Estimates, from a fitted model

ML-estimated bandgap [eV]:
CdBi₀.₂P₃.₈, 0.94
La₈Bi₁.₃Sb₀.₇S₁₅, 1.86
NdSbO₄, 3.99
Li0.94K0.06TlS2, 2.12
La₀.₁Sm₀.₉AlS₃, 2.71
TlTbSe₂, 1.45
KSmSi₀.₁Ge₀.₉Se₄ (P2₁, No. 4), 2.25
Ba0.25Pb0.75Cu2GeS4, 1.89